Machine-learning estimates, not calculations

| compound | functional | remark | result |
|---|---|---|---|
| Fm-3m Rh(100) on P42/mnm IrO2(100) | ML-estimated r2SCAN+rVV10 | - | work of interfacial separation 3.35 J/m^2 |
| cubic YPt3 (110) on a tetragonal Hf3Si2 (110) substrate | ML-estimated r2SCAN+rVV10 | - | work of interfacial separation 5.68 J/m^2 |
| cubic TmAu (110) on a rhombohedral Ni3Se2 (01-12) substrate | ML-estimated r2SCAN+rVV10 | - | work of interfacial separation 2.27 J/m^2 |
| bcc Nb (110) on a tetragonal LaOF (101) substrate | ML-estimated r2SCAN+rVV10 | this method failed a lab check: work of separation | work of interfacial separation 1.22 J/m^2 |
| monoclinic NbTe2 (20-1) on a rock-salt NaI (110) substrate | ML-estimated r2SCAN+rVV10 | this method failed a lab check: work of separation | work of interfacial separation 0.22 J/m^2 |
| Pm-3m LiTl(100) on I4/mmm MoSi2(001) | ML-estimated r2SCAN+rVV10 | - | work of interfacial separation 1.76 J/m^2 |
| orthorhombic Pt2Ge3 (100) on a hexagonal SrAg5 (10-10) substrate | ML-estimated r2SCAN+rVV10 | - | work of interfacial separation 1.97 J/m^2 |
| hexagonal YCu5 (0001) on a hcp Os (0001) substrate | ML-estimated r2SCAN+rVV10 | - | work of interfacial separation 4.36 J/m^2 |
| cubic Sc3InN (110) on a cubic LaPb3 (110) substrate | ML-estimated r2SCAN+rVV10 | - | work of interfacial separation 1.69 J/m^2 |
| C15 YPt2 (111) on a fcc Rh (111) substrate | ML-estimated r2SCAN+rVV10 | - | work of interfacial separation 4.25 J/m^2 |
| cubic YB6 (110) on a cubic TaIr3 (100) substrate | ML-estimated r2SCAN+rVV10 | - | work of interfacial separation 4.41 J/m^2 |
| CoAl(110) on N-ended Ti3AlN(111) (antiperovskite structure) | ML-estimated r2SCAN+rVV10 | this method has passed no lab check, and failed one on pairs that react | work of separation (WoS) 3.22 J/m^2 |
| trigonal Ta2C (0001) on an orthorhombic Cu3Sn (100) substrate | ML-estimated r2SCAN+rVV10 | - | work of interfacial separation 3.9 J/m^2 |
| hexagonal Nb3Te4 (10-10) on a cubic Ag2O (100) substrate | ML-estimated r2SCAN+rVV10 | this method failed a lab check: work of separation | work of interfacial separation 2.25 J/m^2 |
| tetragonal Hf3Ge (100) on a cubic RbI (100) substrate | ML-estimated r2SCAN+rVV10 | this method failed a lab check: work of separation | work of interfacial separation 0.63 J/m^2 |
| Be(0001) on YF3(001) (β-YF3 structure) | ML-estimated r2SCAN+rVV10 | this method failed a lab check: a work of adhesion's change between two substrates | work of separation (WoS) 0.53 J/m^2 |
| P63/mmc Ti2AlC(0001) on I4/mcm Fe2B(001) | ML-estimated r2SCAN+rVV10 | - | work of interfacial separation 5.13 J/m^2 |
| Sr (001) on a B-terminated ZrB2 (0001) (aluminium diboride type) substrate | ML-estimated r2SCAN+rVV10 | this method has passed no lab check, and failed one on pairs that react | work of separation (WoS) 3.03 J/m^2 |
| Pmmn CuTe(001) on R-3m PdCoO2(0001) | ML-estimated r2SCAN+rVV10 | - | work of interfacial separation 2.35 J/m^2 |
| P4/mmm Sr2Nb5O9(001) on Pnma Ni3B(010) | ML-estimated r2SCAN+rVV10 | - | work of interfacial separation 2.41 J/m^2 |
| hexagonal MnAs (10-11) on a tetragonal TiH2 (101) substrate | ML-estimated r2SCAN+rVV10 | - | work of interfacial separation 1.75 J/m^2 |
| hexagonal MoC (10-10) on an A15 Nb3Au (100) substrate | ML-estimated r2SCAN+rVV10 | - | work of interfacial separation 4.63 J/m^2 |
| antifluorite Rh2P (111) on a cubic KBr (110) substrate | ML-estimated r2SCAN+rVV10 | this method failed a lab check: work of separation | work of interfacial separation 0.54 J/m^2 |
| orthorhombic Ru5Si3 (010) on a trigonal Cs2PtC2 (11-20) substrate | ML-estimated r2SCAN+rVV10 | this method failed a lab check: work of separation | work of interfacial separation 1.14 J/m^2 |